# Machine-learning estimates for materials that may not exist

Formula  Space group  Case  Method  Remark  Result
Pt3Sn(111) on Ta-ended TaN(10−11) (tungsten carbide structure)  -  -  ML-r2SCAN+rVV10  this method failed a lab check  work of separation 4.4 J/m²
Re (0001) bonded to TiSi-ended Ti5Si3 (0001) (Mn5Si3 type)  -  -  ML-r2SCAN+rVV10  this method failed a lab check  work of separation 4.4 J/m²
Ni2In/BeTe (110) metal-semiconductor junction  -  -  ML-r2SCAN with HSE06 band edges  this method failed a lab check  electron barrier 1.7 eV
KNi2In9  P6/mmm, hexagonal  (21-31) facet  ML-DFT-r2SCAN  -  surface energy 0.6 J/m2
amorphous Al0.6Ti0.4O0.38N0.88 on monolayer WSe2  -  -  ML-r2SCAN with hybrid band edges  a learned potential made the glass; this method failed a lab check  electron barrier 0.3 eV
Zr7Al2Ge8Ru21  P-31m, trigonal  -  ML-DFT-r2SCAN  -  shear modulus 107 GPa
InxAl1−xAs (x = 0.8125)/InAs heterostructure, pseudomorphic on GaSb(001)  -  -  ML-HSE06 + SOC  this method failed a lab check  electron barrier from the first layer into the second -0.2 eV
Sn16TeSe31  R3m, rhombohedral  -  ML-DFT-r2SCAN  -  electronic permittivity by r2SCAN 9
ScMnAsO6  P312, trigonal  -  ML-r2SCAN, quasi-harmonic to first order  -  mean linear thermal expansion at 300 K by r2SCAN 5 10⁻⁶/K
amorphous Al81Sc10Si9 oxide  -  -  ML-DFT-r2SCAN  a learned potential made the glass  predicted gap with tail states 4.2 eV
zinc pyrophosphate (Zn2P2O7)  C2/m, monoclinic  substitutional Li impurity at the Zn site  ML-DFT-HSE06  further charges may be stable  transition level above valence band (0/-1) 0.5 eV
zinc dicyanoaurate (ZnAu2(CN)4)  C2/c, monoclinic  C self-interstitial, in the growth limit that most favours this defect  ML-r2SCAN with HSE06 band edges  further charges may be stable  formation energy with Fermi level in mid gap 3.5 eV
C2H12CuN8O8  C2/c, monoclinic  -  ML-r2SCAN+rVV10  -  bulk modulus 28 GPa
Y16Ti5Sn8B16Ru35  P4mm, tetragonal  -  ML-DFT-r2SCAN  -  shear modulus 92 GPa
Na5Ti3Ge2Bi5O20  Pca2_1, orthorhombic  -  ML-r2SCAN+rVV10  -  bulk modulus 78 GPa
In0.5Al0.3125Ga0.1875As/In0.6875Ga0.3125As0.5625P0.4375 heterostructure, pseudomorphic on GaAs0.4375Sb0.5625(110)  -  -  ML-HSE06 + SOC  this method failed a lab check  hole barrier from the first layer into the second 0.0 eV
AgYS2  R-3m  (0001) surface, from the bulk band edges  ML-DFT-HSE06  -  ionization energy 5.2 eV
SrMgNiZn2  Imm2, orthorhombic  -  ML-DFT-r2SCAN  -  formation energy -0.1 eV/atom
R-3m RbLaO2 (10-14)/F-43m InP (110) stack  -  -  ML-r2SCAN+rVV10  this method failed a lab check  work of separation 0.6 J/m²
AlxGa1−xP (x = 0.5625)/Zn0.8125Cd0.125Mg0.0625Se heterostructure, pseudomorphic on Zn0.4375Mg0.5625Se(001)  -  -  ML-HSE06 + SOC  this method failed a lab check  electron barrier from the first layer into the second 0.0 eV
Sc11Ga20MoO48  F222, orthorhombic  -  ML-DFT-r2SCAN  -  bulk modulus 192 GPa
CdAl2GeAs4  I-42m  (101) surface, from the bulk band edges  ML-DFT-HSE06  -  ionization energy 5.2 eV
ScAg2Sn  Fm-3m, cubic  (1 1 0) facet  ML-DFT-r2SCAN  -  surface energy 0.9 J/m2
Sr2RuRh3Si4  P-4m2, tetragonal  -  ML-DFT-r2SCAN  -  predicted band gap 0.0 eV
BaCaZn2  Pmmn  -  ML-r2SCAN, from the Fermi surface  -  mean plasma frequency 3.0 eV
CdInTeI  R3m, rhombohedral  (11-23) facet  ML-r2SCAN+rVV10  -  surface energy 0.3 J/m2
CaxPb1−xZrO3 (x = 0.5)/NaTaO3 heterostructure, pseudomorphic on SrTiO3(001)  -  -  an ML model of a dielectric-dependent hybrid + SOC  this method failed a lab check  hole barrier from the first layer into the second 1.4 eV
W2Si3As3S4  P-6  temperature: 300  ML-r2SCAN+rVV10  -  mean lattice thermal conductivity with one isotope of each element at 300 K by the Boltzmann equation in r2SCAN 69 W/(m K)
amorphous Si0.52P0.48O1.34N0.6  -  -  ML-r2SCAN with HSE06's shift  a learned potential made the glass; this method failed a lab check  predicted Tauc gap 5.7 eV
TiIrO4  Pmn21  (001) surface  ML-DFT-r2SCAN  -  surface energy 1.3 J/m2
BaNd2Se4  I-42d, tetragonal  substitutional O impurity at the Se site  an ML model of the study of a defect (r2SCAN+rVV10, against HSE06's band edges)  further charges may be stable  defect's formation energy in mid-gap, under the growth that favours it 1.2 eV
La3FeInSe7  Cmc2_1, orthorhombic  -  ML-r2SCAN and HSE06  -  static dielectric constant 19